Surrogate-model predictions

Formula, Symmetry, Case, Method, Remark, Result
α-Al2O3, R-3c, La on Al's site next to Lu on Al's site, ML-estimated HSE, shallow levels aren't counted, transition level below conduction band (+2/+1) 7.74 eV
o-hafnium dioxide, Pca2_1, lutetium–tungsten complex (Lu(Hf)–W(Hf)), estimated HSE, -, binding energy (positive if they attract) (Lu_Hf(-1) + W_Hf(+2) → Lu_Hf–W_Hf(+1)) 0.47 eV
silicon carbide, P6_3mc, "carbon-vacancy-assisted migration of carbon-site arsenic, 4H, q=-1", ML-r²SCAN, -, migration barrier 3.94 eV
alpha-gallium(III) nitride, -, cadmium–nitrogen complex (Cd(Ga)–N(i)), ML-estimated HSE, -, binding energy (positive if they attract) (between neutral defects) 2.36 eV